Rough figures, taken from calculations and perturbed at random.

Density functional theory with approximate r²SCAN+rVV10 puts the work of separation per unit area for FeRh(100) deposited on Rb2P3(111) (remark: this method failed a lab check: work of separation) at about 1.82 J m⁻².
[approximate r2SCAN meta-GGA] The binding energy (positive if bound) for Sb_Ge^{•} + Sb_Ge^{•} ⇌ (Sb_Ge–Sb_Ge)^{••} for the complex formed by a Sb substitutional on Ge and a Sb substitutional on Ge in rutile germanium oxide is about -0.3 eV.
[approximate HSE06 hybrid DFT] The impurity energy in bulk germanium relative to bulk silicon for Be replacing Ge or Si at the interface between Ge and the Si(110) substrate (2D concentration of 1.59×10¹⁴ atoms per cm²) is -1.45 eV.
This section concerns a bilayer with MoSTe on top of PtSe2, whose electron barrier from PtSe2 into MoSTe in approximate r²SCAN+rVV10 with HSE06 band edges is 0.2 eV.
Question: For a bilayer with Bi2Te2S on top of GeH (remark: this method failed a lab check: barrier for holes), what is the hole barrier from GeH into Bi2Te2S in approximate r²SCAN+rVV10 with HSE06 band edges? Answer: about 0.0 eV.
